compound  symmetry  system  theory  remark  result
UMg2Ti3S8  R-3m  -  ML-HSE06  -  estimated band gap 1.1 eV
orthorhombic lead zirconate  -  Ho-for-Zr substitution (Ho_Zr)  an ML model of the study of a defect (r²SCAN, against HSE06's band edges)  further charges may be stable  defect's formation energy in mid-gap, under the growth that favours it -0.1 eV
I4/mcm Fe2B(101) on Pmc21 ScAlN2(010) [wurtzite (10-10)]  -  -  ML-r²SCAN+rVV10 with HSE06 band edges  this method failed a lab check  electron barrier 2.1 eV
SrHfO3/CaHfO3 on KNb0.75Sb0.25O3(001)  -  -  an ML model of a dielectric-dependent hybrid with spin–orbit coupling  this method failed a lab check  electron barrier from the first layer into the second 0.4 eV
AuNiIr  F-43m, cubic  (111) surface plane  ML-RPBE  -  adsorption energy of H by RPBE -0.2 eV
ZrPd2Cu6Au4  Immm, orthorhombic  (001) surface plane  ML-RPBE  -  adsorption energy of CO by RPBE -0.8 eV
tristrontium silicate  I4/mcm, tetragonal  (112) surface plane  ML-r2SCAN  -  ionization potential 2.9 eV
Y(0001) on CaSnO3(001) (orthorhombic perovskite structure)  -  -  ML-r²SCAN+rVV10 with HSE06 band edges  -  electron barrier 0.1 eV
Tl2Bi7Sb7Te21S3  P-62c, hexagonal  -  ML-r²SCAN+D4  -  formation energy -0.2 eV per atom
Cd2P2Se3S2  P-1, triclinic  -  ML-r²SCAN+rVV10  -  bulk modulus 29 GPa
WB(001)/GaSb(110) stack  -  -  ML-r²SCAN+rVV10  this method failed a lab check  work of separation 1.5 J/m²
La4MgTe7  P21/c, monoclinic  (001) surface plane, from the bulk band edges  ML-r²SCAN+rVV10  -  ionization potential 4.9 eV
a-Al2O3 covered by Lu3Ta  -  -  ML-r2SCAN  a learned potential made the glass; this method failed a lab check  effective work function 3.4 eV
potassium nitrite  R-3, rhombohedral  -  ML-r²SCAN+D4  -  estimated band gap 3.0 eV
solid solution of rhodium in palladium at a temperature of 400 K  -  -  ML-r2SCAN  -  free energy of segregation to grain boundaries -0.1 eV
Ta5Si3(110)/tetragonal BaTiO3(110) stack  -  -  ML-r²SCAN+rVV10  this method failed a lab check  work of separation 2.3 J/m²
BeCN2  I-42d, tetragonal  -  ML-HSE06  -  electronic permittivity 3.4
melt-quenched amorphous Te0.34Ga0.29Se0.24Si0.13  -  -  an ML model of a learned potential  -  density 4.5 g/cm³
zinc diphosphide  C2/c, monoclinic  Fe-for-P substitution (Fe_P)  an ML model of the study of a defect (r²SCAN, against HSE06's band edges)  further charges may be stable  defect's formation energy in mid-gap, under the growth that favours it 2.8 eV
junction between InGaAs (81.25% In) and InAlAs (6.25% In) grown on GaAs(001)  -  -  ML-HSE06 with spin–orbit coupling  this method failed a lab check  electron barrier from the first layer into the second 0.7 eV
PtAgSe  P213  (110) surface  ML-r2SCAN  -  work function 5.0 eV
Ba4PdPt3Si4  P-6m2, hexagonal  (10-11) surface plane  ML-r2SCAN  -  surface energy 0.8 J/m²
BiSbO2S  R3m  -  ML-r2SCAN  -  bulk modulus 48 GPa
Cu3BS4  P-43m  -  ML-r2SCAN  -  formation energy -0.3 eV per atom
Fm-3m Fe3Si(100) on P21/m V2O5(001)  -  -  ML-r²SCAN+rVV10 with HSE06 band edges  this method failed a lab check  electron barrier 0.3 eV
La3Se4 on GaN(0001)  -  -  ML-r2SCAN  -  interface energy 1.5 J/m²
Ni8Pt2Sn  C2/m, monoclinic  -  ML-r2SCAN  -  plasma frequency 4.2 eV
Nb4BBi2  I4/m, tetragonal  -  ML-r2SCAN  -  bulk modulus 117 GPa
Ti2Pt2C  R-3m, rhombohedral  (10-11) surface plane  ML-r2SCAN  -  surface energy 1.9 J/m²
AlGaS3  R3m  -  ML-r²SCAN+rVV10  -  bulk modulus 48 GPa
Ba2Ga2Se5  C2/c, monoclinic  -  ML-r2SCAN  -  estimated band gap 2.4 eV
melt-quenched amorphous In0.38S0.33Nb0.16Ga0.13  -  -  ML-r²SCAN+rVV10  a learned potential made the glass  formation energy -0.4 eV/atom